# Predictions of a model fitted to DFT (not simulated directly)

Ta (110) on top of layered boron nitride-structured BN (0001) by ML-r2SCAN+rVV10 with HSE06 band edges -> electron barrier 3.27 eV
tetragonal Hf2 Nd1 Sb3(113) surface (P-4m2, no. 115) by ML-r2SCAN -> work function 4.02 eV